# Neural-network predictions (not calculations)

Compound  Theory  Density (d) [g/cc]
a-Ta2O5–SiO2–Y2O3–TiO2 (30.3 mol% Ta2O5, 51 mol% SiO2, 7.6 mol% Y2O3, 11 mol% TiO2)  an ML model of a learned potential  4.84
a-Se37Ge20Te17Si13Sb13  an ML model of a learned potential  4.49
a-Ga0.57Ti0.43O0.91N0.54  an ML model of a learned potential  4.56
a-SiO2–Sc2O3–La2O3 (65.8 mol% SiO2, 28.9 mol% Sc2O3, 5.4 mol% La2O3)  an ML model of a learned potential  3.27
a-Se38As36S17Te9  an ML model of a learned potential  4.09
amorphous As30Te70  an ML model of a learned potential  5.57
amorphous Ta57Si43 oxynitride with 10% N  an ML model of a learned potential  5.04
a-Se76As18Ge6  an ML model of a learned potential  4.13
a-SiO2–Sc2O3–MgO (65.1 mol% SiO2, 16.3 mol% Sc2O3, 18.6 mol% MgO)  an ML model of a learned potential  2.75
amorphous Ge38As19Te33S10  an ML model of a learned potential  4.91
amorphous As35Te43Se22  an ML model of a learned potential  5.05
a-Te56Se27Sb17  an ML model of a learned potential  5.61
a-As45Te32Ga13Ge10  an ML model of a learned potential  5.06
a-Se71Ca29  an ML model of a learned potential  4.06
amorphous As43Y29Ta28 oxide  an ML model of a learned potential  5.23
amorphous Ge90Ga10 oxide  an ML model of a learned potential  3.19